a-Zn-Al-O-N (cation ratio Zn:Al = 87:13, N/(N+O) = 0.68)
functional: ML-r2SCAN+rVV10
remark: a learned potential made the glass
dens.: 5.08 g/cm3

amorphous Si70Ge15Zr13Se2 oxide
functional: ML-r2SCAN+rVV10
remark: a learned potential made the glass
dens.: 2.79 g/cm3

amorphous Ge49Mo38Ba13 oxynitride with 36% N
functional: ML-r2SCAN+rVV10
remark: a learned potential made the glass
dens.: 5.09 g/cm3

a-Sn–Ga–Te–S (40 at.% Sn, 18 at.% Ga, 18 at.% Te and 24 at.% S)
functional: ML-r2SCAN+rVV10
remark: a learned potential made the glass
dens.: 5.15 g/cm3